ML-DFT (r2SCAN) predicts that the Sr-Mg-Ag compound SrMg4Ag2 [P4_2/mnm, No. 136] has an intraband plasma frequency of 4.98 eV.
ML-DFT (r2SCAN) gives amorphous SiO2/HfO2 with an oxide layer of 75% Ge and 25% Ti (remark: a learned potential made the glass; this method failed a lab check; the HfO2 is largely crystalline) a Vth shift of -0.070 V.
ML-r2SCAN+rVV10 predicts that sodium zinc indium telluride (NaZnInTe3) [I-42d, No. 122] has a CBM effective mass of 0.171 m_e.
ML-DFT (r2SCAN) gives the (10-10) surface of Sc4V2Si3B3Se3 [P-62m] a WF of 3.96 eV.
ML-r2SCAN+rVV10 with HSE06 band edges predicts that an AgMg(110)/berlinite-structured AlPO4(10−12) stack has an n-type barrier height of 2.16 eV.
ML-RPBE gives the (012) facet of Ca-Cu-Au compound Ca5CuAu2 [Pbam, No. 55] a DFT (RPBE) adsorption energy for H* of -0.49 eV.
ML-r2SCAN+rVV10 gives I-42d CdSnP2(110) on P-4m2 InGaAs2(100) [zincblende (110)] (remark: this method failed a lab check) a work of separation per unit area of 1.64 J/m2.
ML-DFT (r2SCAN) gives the (11-20) facet of gold scandium telluride (AuScTe3) [R-3m, No. 166] a r²SCAN adsorption energy of H of 0.12 eV.
ML-HSE06 + SOC gives GaP0.375Sb0.625/MgSe0.75Te0.25 on Ge(110) (remark: this method failed a lab check) a VBO (GaP0.375Sb0.625 − MgSe0.75Te0.25) of 1.63 eV.
ML-r2SCAN+U predicts that Sr6BiFe(AlO3)6 [R-3, No. 148] (at 300 K) has a monoisotopic lattice thermal conductivity of 1.69 W/mK.
ML-DFT (r2SCAN) predicts that the HfSiO4–Be3Pb interface (remark: a learned potential made the glass) has an unrelaxed W_sep of 1.17 J/m2.
ML-DFT (r2SCAN) predicts that GdV(PO4)2 [C2, No. 5] has an ion-clamped dielectric constant (r²SCAN) of 3.44.
ML-DFT (r2SCAN) predicts that Ba8InGe8Pd8Au2 [Pm] has a predicted band gap Eg of 0.00 eV.
ML-DFT (r2SCAN) predicts that the (101) facet of Ag-Ti-Rh compound Ag5TiRh4 [P4/m, No. 83] has a specific surface energy of 1.54 J/m2.
ML-DFT (r2SCAN) gives melt-quenched amorphous Al–Zr (69 at.% Al and 31 at.% Zr) (remark: a learned potential made the glass) a formation energy per atom of -0.25 eV atom⁻¹.
ML-r2SCAN+U+rVV10 predicts that Mn3Al3Te5Se3 [R3] has a shear modulus of 13.0 GPa.
ML-DFT (r2SCAN) predicts that Pt2Ge on H-terminated diamond(111) has an interfacial energy γ of -0.01 J/m2.
ML-HSE06 + SOC gives the InAs1−xPx (x = 0.5625)–ZnSe1−xTex (x = 0.625) heterointerface (substrate: In0.75Al0.25As(001)) (remark: this method failed a lab check) a CBO (ZnSe0.375Te0.625 − InAs0.4375P0.5625) of 0.88 eV.
ML-DFT (r2SCAN) gives TiRe on InP(110) an interfacial energy γ of 0.05 J/m2.
ML-DFT (r2SCAN) predicts that Hg(NO3)2 [Pa-3, No. 205] has an effective mass of a hole (m*h) of 4.4 m_e.
ML-DFT (r2SCAN) gives the (110) facet of scandium titanium nitride (ScTi2N) [Cmmm, No. 65] a WF of 3.52 eV.
ML-DFT (r2SCAN) gives a dilute Sr solute in Y [P6_3/mmc, No. 194] a solution enthalpy referenced to the pure solute element of 0.78 eV.
ML-r2SCAN+rVV10 gives a dilute Si solute in P [Cmce, No. 64] a solution enthalpy referenced to the pure solute element of 0.72 eV.
ML-r2SCAN+rVV10 with HSE06 band edges predicts that the Sr2Nb5O9(001) [P4/mmm]/SnF4(001) [I4/mmm] interface (remark: this method failed a lab check) has an n-type barrier height of 0.06 eV.